Surrogate-model predictions for known or invented materials (not simulated directly).

With an ML model of a dielectric-dependent hybrid with spin–orbit coupling, we obtain for the Ba$_{x}$Sr$_{1-x}$TiO$_{3}$ (x = 0.5)/SrZr$_{x}$Sn$_{1-x}$O$_{3}$ (x = 0.5) heterojunction, strained to KNbO$_{3}$ (001) (remark: this method failed a lab check) a band offset VBM(Ba$_{0.5}$Sr$_{0.5}$TiO$_{3}$) − VBM(SrZr$_{0.5}$Sn$_{0.5}$O$_{3}$) of 1.01 eV.
Calculations on the CaSnO$_{3}$/Ba$_{x}$Pb$_{1-x}$ZrO$_{3}$ (x = 0.5) heterojunction, strained to LaAl$_{0.25}$Sc$_{0.75}$O$_{3}$ (001) with an ML model of a dielectric-dependent hybrid with spin–orbit coupling (remark: this method failed a lab check) yield a band offset VBM(CaSnO$_{3}$) − VBM(Ba$_{0.5}$Pb$_{0.5}$ZrO$_{3}$) of -1.39 eV.
Calculations on the BiScO$_{3}$/BiSc$_{x}$In$_{1-x}$O$_{3}$ (x = 0.25) heterojunction, strained to SrSnO$_{3}$ (001) with an ML model of a dielectric-dependent hybrid with spin–orbit coupling (remark: this method failed a lab check) yield a band offset VBM(BiScO$_{3}$) − VBM(BiSc$_{0.25}$In$_{0.75}$O$_{3}$) of -0.07 eV.
With an ML model of a dielectric-dependent hybrid with spin–orbit coupling, we obtain for the KTa$_{x}$Nb$_{1-x}$O$_{3}$ (x = 0.75)/PbHfO$_{3}$ heterojunction, strained to CaSnO$_{3}$ (001) (remark: this method failed a lab check) a band offset VBM(KTa$_{0.75}$Nb$_{0.25}$O$_{3}$) − VBM(PbHfO$_{3}$) of -0.99 eV.
With an ML model of a dielectric-dependent hybrid with spin–orbit coupling, we obtain for the β-(In$_{x}$Ga$_{1-x}$)$_{2}$O$_{3}$ (x = 0.125)/β-AlIn$_{x}$Ga$_{1-x}$O$_{3}$ (x = 0.5) heterojunction, strained to β-AlGaO$_{3}$ (010) (remark: this method failed a lab check) a band offset VBM(β-In$_{0.25}$Ga$_{1.75}$O$_{3}$) − VBM(β-AlIn$_{0.5}$Ga$_{0.5}$O$_{3}$) of 0.00 eV.
With an ML model of a dielectric-dependent hybrid with spin–orbit coupling, we obtain for the KTaO$_{3}$/SrSnO$_{3}$ heterojunction, strained to KNbO$_{3}$ (001) (remark: this method failed a lab check) a band offset VBM(KTaO$_{3}$) − VBM(SrSnO$_{3}$) of 0.46 eV.
Calculations on the BiSc$_{x}$In$_{1-x}$O$_{3}$ (x = 0.75)/Ba$_{x}$Ca$_{1-x}$TiO$_{3}$ (x = 0.5) heterojunction, strained to AgTa$_{0.25}$Sb$_{0.75}$O$_{3}$ (001) with an ML model of a dielectric-dependent hybrid with spin–orbit coupling (remark: this method failed a lab check) yield a band offset VBM(BiSc$_{0.75}$In$_{0.25}$O$_{3}$) − VBM(Ba$_{0.5}$Ca$_{0.5}$TiO$_{3}$) of 0.87 eV.
With an ML model of a dielectric-dependent hybrid with spin–orbit coupling, we obtain for the La$_{x}$Y$_{1-x}$ScO$_{3}$ (x = 0.5)/PbTiO$_{3}$ heterojunction, strained to BaSnO$_{3}$ (001) (remark: this method failed a lab check) a band offset VBM(La$_{0.5}$Y$_{0.5}$ScO$_{3}$) − VBM(PbTiO$_{3}$) of -1.02 eV.
Calculations on the β-(In$_{x}$Ga$_{1-x}$)$_{2}$O$_{3}$ (x = 0.125)/β-Al$_{1.25}$In$_{0.25}$Ga$_{0.5}$O$_{3}$ heterojunction, strained to β-Al$_{0.75}$In$_{0.5}$Ga$_{0.75}$O$_{3}$ (−201) with an ML model of a dielectric-dependent hybrid with spin–orbit coupling (remark: this method failed a lab check) yield a band offset VBM(β-In$_{0.25}$Ga$_{1.75}$O$_{3}$) − VBM(β-Al$_{1.25}$In$_{0.25}$Ga$_{0.5}$O$_{3}$) of 0.26 eV.
Calculations on LaSc0.5In0.5O3/PbSnO3 on SrSnO3(001) with an ML model of a dielectric-dependent hybrid with spin–orbit coupling (remark: this method failed a lab check) yield a band offset VBM(LaSc$_{0.5}$In$_{0.5}$O$_{3}$) − VBM(PbSnO$_{3}$) of -0.58 eV.
With an ML model of a dielectric-dependent hybrid with spin–orbit coupling, we obtain for Sr0.5Ca0.5ZrO3/KTaO3 on PbHfO3(001) (remark: this method failed a lab check) a band offset VBM(Sr$_{0.5}$Ca$_{0.5}$ZrO$_{3}$) − VBM(KTaO$_{3}$) of -0.53 eV.
With an ML model of a dielectric-dependent hybrid with spin–orbit coupling, we obtain for the Ca$_{x}$Pb$_{1-x}$ZrO$_{3}$ (x = 0.5)/Ba$_{x}$Pb$_{1-x}$TiO$_{3}$ (x = 0.5) heterojunction, strained to BaTiO$_{3}$ (001) (remark: this method failed a lab check) a band offset VBM(Ca$_{0.5}$Pb$_{0.5}$ZrO$_{3}$) − VBM(Ba$_{0.5}$Pb$_{0.5}$TiO$_{3}$) of 0.21 eV.
With an ML model of a dielectric-dependent hybrid with spin–orbit coupling, we obtain for the La$_{0.5}$Y$_{0.5}$Sc$_{0.25}$In$_{0.75}$O$_{3}$/La$_{0.5}$Bi$_{0.5}$In$_{0.5}$Y$_{0.5}$O$_{3}$ heterojunction, strained to Ca$_{0.5}$Pb$_{0.5}$HfO$_{3}$ (001) (remark: this method failed a lab check) a band offset VBM(La$_{0.5}$Y$_{0.5}$Sc$_{0.25}$In$_{0.75}$O$_{3}$) − VBM(La$_{0.5}$Bi$_{0.5}$In$_{0.5}$Y$_{0.5}$O$_{3}$) of -0.67 eV.
Calculations on the Ba$_{x}$Sr$_{1-x}$TiO$_{3}$ (x = 0.5)/BaZr$_{x}$Sn$_{1-x}$O$_{3}$ (x = 0.5) heterojunction, strained to YScO$_{3}$ (001) with an ML model of a dielectric-dependent hybrid with spin–orbit coupling (remark: this method failed a lab check) yield a band offset VBM(Ba$_{0.5}$Sr$_{0.5}$TiO$_{3}$) − VBM(BaZr$_{0.5}$Sn$_{0.5}$O$_{3}$) of 0.87 eV.
With an ML model of a dielectric-dependent hybrid with spin–orbit coupling, we obtain for the La$_{x}$Bi$_{1-x}$ScO$_{3}$ (x = 0.5)/LaScO$_{3}$ heterojunction, strained to SrTiO$_{3}$ (001) (remark: this method failed a lab check) a band offset VBM(La$_{0.5}$Bi$_{0.5}$ScO$_{3}$) − VBM(LaScO$_{3}$) of 0.89 eV.
Calculations on the Ba$_{0.5}$Ca$_{0.5}$Zr$_{0.75}$Ge$_{0.25}$O$_{3}$/LaAl$_{x}$Sc$_{1-x}$O$_{3}$ (x = 0.5) heterojunction, strained to LaAl$_{0.5}$Ga$_{0.5}$O$_{3}$ (001) with an ML model of a dielectric-dependent hybrid with spin–orbit coupling (remark: this method failed a lab check) yield a band offset VBM(Ba$_{0.5}$Ca$_{0.5}$Zr$_{0.75}$Ge$_{0.25}$O$_{3}$) − VBM(LaAl$_{0.5}$Sc$_{0.5}$O$_{3}$) of -0.38 eV.
Calculations on the β-(Al$_{x}$Ga$_{1-x}$)$_{2}$O$_{3}$ (x = 0.25)/β-(Al$_{x}$Ga$_{1-x}$)$_{2}$O$_{3}$ (x = 0.625) heterojunction, strained to β-Ga$_{2}$O$_{3}$ (001) with an ML model of a dielectric-dependent hybrid with spin–orbit coupling (remark: this method failed a lab check) yield a band offset VBM(β-Al$_{0.5}$Ga$_{1.5}$O$_{3}$) − VBM(β-Al$_{1.25}$Ga$_{0.75}$O$_{3}$) of 0.21 eV.
Calculations on LaAl0.5Lu0.5O3/KTaO3 on KTaO3(001) with an ML model of a dielectric-dependent hybrid with spin–orbit coupling (remark: this method failed a lab check) yield a band offset VBM(LaAl$_{0.5}$Lu$_{0.5}$O$_{3}$) − VBM(KTaO$_{3}$) of 0.29 eV.
Calculations on the Ca$_{0.5}$Pb$_{0.5}$Zr$_{0.5}$Hf$_{0.5}$O$_{3}$/SrHfO$_{3}$ heterojunction, strained to SrHfO$_{3}$ (001) with an ML model of a dielectric-dependent hybrid with spin–orbit coupling (remark: this method failed a lab check) yield a band offset VBM(Ca$_{0.5}$Pb$_{0.5}$Zr$_{0.5}$Hf$_{0.5}$O$_{3}$) − VBM(SrHfO$_{3}$) of 1.44 eV.
Calculations on the β-Al$_{0.25}$In$_{0.5}$Ga$_{1.25}$O$_{3}$/β-(Al$_{x}$Ga$_{1-x}$)$_{2}$O$_{3}$ (x = 0.625) heterojunction, strained to β-Al$_{0.75}$Ga$_{1.25}$O$_{3}$ (001) with an ML model of a dielectric-dependent hybrid with spin–orbit coupling (remark: this method failed a lab check) yield a band offset VBM(β-Al$_{0.25}$In$_{0.5}$Ga$_{1.25}$O$_{3}$) − VBM(β-Al$_{1.25}$Ga$_{0.75}$O$_{3}$) of 0.49 eV.
Calculations on the PbHf$_{x}$Ti$_{1-x}$O$_{3}$ (x = 0.25)/LaGa$_{x}$Sc$_{1-x}$O$_{3}$ (x = 0.25) heterojunction, strained to Ba$_{0.5}$Pb$_{0.5}$SnO$_{3}$ (001) with an ML model of a dielectric-dependent hybrid with spin–orbit coupling (remark: this method failed a lab check) yield a band offset VBM(PbHf$_{0.25}$Ti$_{0.75}$O$_{3}$) − VBM(LaGa$_{0.25}$Sc$_{0.75}$O$_{3}$) of 0.89 eV.
With an ML model of a dielectric-dependent hybrid with spin–orbit coupling, we obtain for β-AlIn0.5Ga0.5O3/β-AlGaO3 on β-Al0.75Ga1.25O3(010) (remark: this method failed a lab check) a band offset VBM(β-AlIn$_{0.5}$Ga$_{0.5}$O$_{3}$) − VBM(β-AlGaO$_{3}$) of 0.02 eV.
With an ML model of a dielectric-dependent hybrid with spin–orbit coupling, we obtain for β-Al1.5Ga0.5O3/β-Al1.25Ga0.75O3 on β-Al0.5Ga1.5O3(001) (remark: this method failed a lab check) a band offset VBM(β-Al$_{1.5}$Ga$_{0.5}$O$_{3}$) − VBM(β-Al$_{1.25}$Ga$_{0.75}$O$_{3}$) of -0.08 eV.
Calculations on La0.5Bi0.5ScO3/CaSnO3 on NdScO3(001) with an ML model of a dielectric-dependent hybrid with spin–orbit coupling (remark: this method failed a lab check) yield a band offset VBM(La$_{0.5}$Bi$_{0.5}$ScO$_{3}$) − VBM(CaSnO$_{3}$) of 1.56 eV.